Y<sub>2</sub>Mo<sub>4</sub>O<sub>15</sub> [P2<sub>1</sub>/c], Mo-site P | ML-DD-RSH-CAM (remark: further charges may be stable) | (0/-) charge transition level above the VBM: 3.05 eV
HfSnS<sub>3</sub> [Pnma], Hf-site Nb | ML-r2SCAN+rVV10 with HSE06 band edges (remark: further charges may be stable) | (0/-) charge transition level above the VBM: 1.20 eV
Hf3ThO8 [P1], Hf vacancy | ML-HSE06 (remark: further charges may be stable) | (0/-) charge transition level above the VBM: 1.51 eV
magnesium cyanamide [P6<sub>3</sub>/mmc], Mg-site Cu | ML-r2SCAN with HSE06 band edges (remark: further charges may be stable) | (0/-) charge transition level above the VBM: 2.39 eV